Surrogate-model predictions for real and hypothetical materials (not simulated directly).

Zr4CuN2 (space group Cmcm), (041) surface | ML-r2SCAN | surface energy: 2.0 J/m2
La4PdK3 (space group P4/mmm), Pd and K on each other's sites, charge: 0 | ML-r2SCAN | energy to exchange two nearby atoms: 1.1 eV
Na$_3$LuAt$_6$ (space group P4$_2$nm, tetragonal) | ML-r2SCAN | hole mass: 1.1 m_e
P6/mmm SrPd5(10-10) on P213 RuGe(110) | ML-r2SCAN+rVV10 (remark: this method failed a lab check) | work of separation: 3.6 J/m²
HfInFeTeN$_2$O$_{13}$ (space group P4$_2$nm, tetragonal) | ML-r2SCAN+rVV10 | formation energy: -1.4 eV/atom
PdSb on GaN(0001) | ML-r2SCAN | interface energy: 1.5 J/m²
I4/mmm NbGa3(001) on F-43m GaAs(110) | ML-r2SCAN+rVV10 with HSE06 band edges (remark: this method failed a lab check) | electron barrier: 0.7 eV
Ag$_{16}$Hg$_8$Sn$_7$ScLa$_8$Bi$_{24}$ (space group Cm, monoclinic) | ML-HSE06 | estimated band gap: 0.0 eV
intermetallic La$_6$CoRuAg$_2$ (space group Fm-3m, cubic) | ML-r2SCAN | shear modulus: 15 GPa
GeNb$_2$O$_6$ (space group C2/c, monoclinic) | ML-r2SCAN | formation energy: -2.5 eV/atom
SbS glass (atomic ratio Sb:S = 48:52) | ML-r2SCAN (remark: a learned potential made the glass) | static dielectric constant: 21
dinickel germanide in contact with aluminum nitride (000-1) | ML-r2SCAN with HSE06 band edges (remark: this method failed a lab check) | electron barrier: 3.2 eV
GeSiS glass (atomic ratio Ge:Si:S = 8:53:39) | an ML model of a learned potential | density: 2.6 g/cm³
elemental silicon (space group Fd-3m, cubic), antimony at a substitutional site (Sb$_\text{Si}$) | ML-HSE06 (remark: further charges may be stable) | transition level above valence band (+1/0): 1.1 eV
indium(101) bonded to Al-terminated aluminum diboride (0001) | ML-r2SCAN+rVV10 (remark: this method failed a lab check) | work of separation: 1.2 J/m²
Pd$_3$Ni on a-Al$_2$O$_3$ | ML-r2SCAN (remark: a learned potential made the glass) | unrelaxed work of separation: 1.2 J/m²